Wherever a method is named below, the value is a machine-learned estimate of what it would give, not a calculation or measurement. Some random noise has been added.

System: an interface holding 7.6e14 B atoms per square centimetre between In(101) and Mo-terminated Mo2B(001) (remark: this method has passed no lab check, and failed one on pairs that react); functional: ML-predicted r2SCAN+rVV10; relaxed separation work (lower of the values for leaving the impurity on the film or on the substrate): 1.91 J m⁻².
Here the relaxed adhesion energy (work per area to split the interface, minimized over which surface keeps the impurity) for an interface holding C at a dose of 1.2e15 cm^-2 between Hf(0001) and Hf-terminated HfB2(0001) (remark: not checked against measurements) is given by ML-predicted r²SCAN as 5.26 J m⁻².
The value we adopt for the ML-predicted r2SCAN+rVV10 relaxed interfacial work of separation of Cu(001) on N-terminated tungsten carbide-type TaN(0001) with B impurities at 1.9e14 cm⁻² between them (remark: this method has passed no lab check, and failed one on pairs that react) is 2.6 J m⁻².
Within ML-predicted r²SCAN, the work of adhesion (energy per area to part the interface into relaxed surfaces, leaving the impurity where the energy is lower) for the Sn(100)-on-WSi2(001) interface carrying Mn at a dose of 2.9e14 cm^-2 (remark: not checked against measurements) comes to about 1.65 J m⁻².
What does ML-predicted r²SCAN give for the relaxed separation work (lower of the values for leaving the impurity on the film or on the substrate) of an overlayer of Re(0001) on YVO4(100) with 7.9e14 N atoms per square centimetre at the buried interface (remark: not checked against measurements)? about 0.7 J m⁻².
In the ML-predicted r²SCAN description of the TiN(001)/Mo2C(111) stack with S at 1/3 monolayer coverage between the layers (remark: not checked against measurements), the relaxed work of separation is 0.8 J m⁻².
With ML-predicted r2SCAN+rVV10, the work of separation for NiSi2(110) covered first with F at a dose of 3.7e14 cm^-2 and then with Au(111) (remark: this method has passed no lab check, and failed one on pairs that react) is about 1.0 J m⁻².
The table lists the ML-predicted r²SCAN interfacial work of separation for an interface holding H at 0.40 monolayer coverage between Sc(0001) and Ta-terminated Ta2B(001) (remark: not checked against measurements) as about 3.0 J m⁻².
Density functional theory with ML-predicted r²SCAN puts the work of separation (relaxed, with the impurity staying on whichever surface gives the lower energy) for Nb(110) on MgF2(101) with B at an areal density of 2.6 nm^-2 trapped beneath the film (remark: not checked against measurements) at 0.7 J m⁻².
For the impurity-modified work of separation for Nb(110) on Ru-terminated RuSi(111) with 1.07 ML of Mg between them (remark: this method has passed no lab check, and failed one on pairs that react), the ML-predicted r2SCAN+rVV10 value is 2.5 J m⁻².
Density functional theory with ML-predicted r²SCAN puts the relaxed separation work (lower of the values for leaving the impurity on the film or on the substrate) for the W(110)/CaZrO3(001) interface with a sheet density of 5.4e14 C atoms per cm² (remark: not checked against measurements) at 1.43 J m⁻².
The value we adopt for the ML-predicted r²SCAN relaxed work of separation (cost per unit area of detaching the film, with the impurity on the more favourable face) of the TiAl(101)/Pd-terminated PdCoO2(0001) boundary decorated with H at a coverage of 0.20 ML (remark: not checked against measurements) is 4.4 J m⁻².
In this work, the work of separation after relaxation for TaC(001) coated with Sn(100), with S at an areal density of 10.1 nm^-2 at the boundary (remark: this method has passed no lab check, and failed one on pairs that react) at the ML-predicted r2SCAN+rVV10 level is about 1.0 J m⁻².
